# Neural-network predictions for possibly hypothetical materials (not calculations)

Calculations on a neutral vacant N site in Ca2MnN3 (calcium manganese nitride) (#64) (at the N-rich extreme) with ML-DFT (r2SCAN) yield a formation enthalpy of 1.86 eV. With ML-DFT (r2SCAN), we obtain for a neutral vacant Se site in Fe7Ge4Se16 (#14) (at the Se-rich extreme) a formation enthalpy of 1.37 eV. With ML-DFT (r2SCAN), we obtain for a neutral La vacancy in La6Ga3Ni2Pd4 (P1) (La-rich) a formation enthalpy of 2.27 eV. Calculations on a neutral vacant Ga site in intermetallic Mn2Pt5Ga (#65) (at the Ga-rich extreme) with ML-DFT (r2SCAN) yield a formation enthalpy of 2.63 eV. Calculations on a neutral vacant Cu site in YCuTeS (#14) (at the Cu-rich extreme) with ML-r²SCAN+rVV10 yield a formation enthalpy of 0.11 eV. Calculations on a neutral Bi vacancy in Ba2Bi2O7 (Imma) (Bi-rich) with ML-DFT (r2SCAN) yield a formation enthalpy of 7.67 eV. Calculations on a neutral vacant Se site in RbSb2Se4 (#2) (at the Se-rich extreme) with ML-r²SCAN+rVV10 yield a formation enthalpy of 0.91 eV. With ML-DFT (r2SCAN), we obtain for a neutral vacant O site in CaTeO4 (#88) (at the O-rich extreme) a formation enthalpy of 1.49 eV. Calculations on a neutral vacant O site in La2Te3O12 (#15) (at the O-rich extreme) with ML-hybrid DFT (HSE06) yield a formation enthalpy of 1.61 eV. With ML-DFT (r2SCAN), we obtain for a neutral vacant O site in Zn2InNbO6 (zinc indium niobium oxide) (#146) (at the O-rich extreme) a formation enthalpy of 4.52 eV. With ML-DFT (r2SCAN), we obtain for a neutral vacant Nb site in intermetallic Nb2RhPd6 (#12) (at the Nb-rich extreme) a formation enthalpy of 2.46 eV. Calculations on a neutral vacant O site in ErFe3(SmO3)4 (#155) (at the O-rich extreme) with ML-r²SCAN+U yield a formation enthalpy of 4.55 eV. With ML-r²SCAN+rVV10, we obtain for a neutral vacant S site in HoCuS2 (holmium copper sulfide) (#14) (at the S-rich extreme) a formation enthalpy of 3.71 eV. With ML-DFT (r2SCAN), we obtain for a neutral vacant Zn site in intermetallic Mg2Zn5Ga (#55) (at the Zn-rich extreme) a formation enthalpy of -0.01 eV. With ML-DFT (r2SCAN), we obtain for a neutral vacant Ga site in intermetallic MgAg2Ga (#123) (at the Ga-rich extreme) a formation enthalpy of 0.40 eV. Calculations on a neutral vacant Te site in Bi4PoTe4Se (#160) (at the Te-rich extreme) with ML-DFT (r2SCAN) yield a formation enthalpy of 1.79 eV. Calculations on a neutral vacant Rh site in intermetallic Ti2WRh9 (#160) (at the Rh-rich extreme) with ML-DFT (r2SCAN) yield a formation enthalpy of 2.45 eV. Calculations on a neutral vacant N site in LaMnPN (#129) (at the N-rich extreme) with ML-DFT (r2SCAN) yield a formation enthalpy of 2.19 eV. Calculations on a neutral vacant Ta site in Ta5As3B (#193) (at the Ta-rich extreme) with ML-DFT (r2SCAN) yield a formation enthalpy of 0.59 eV. Calculations on a neutral vacant S site in stannite-type CuZn2GaS4 (at the S-rich extreme) with ML-DFT (r2SCAN) yield a formation enthalpy of 3.45 eV. With ML-DFT (r2SCAN), we obtain for a neutral vacant O site in CrMoO2 (chromium molybdenum oxide) (#166) (at the O-rich extreme) a formation enthalpy of 4.67 eV. Calculations on a neutral vacant P site in LaSc3As5P15 (#11) (at the P-rich extreme) with ML-DFT (r2SCAN) yield a formation enthalpy of 1.14 eV. Calculations on a neutral vacant O site in GaNbO4 (gallium niobium oxide) (#109) (at the O-rich extreme) with ML-r²SCAN+U yield a formation enthalpy of 5.17 eV. Calculations on a neutral vacant N site in AlHf2TaN4 (aluminum hafnium tantalum nitride) (#186) (at the N-rich extreme) with ML-DFT (r2SCAN) yield a formation enthalpy of 3.15 eV.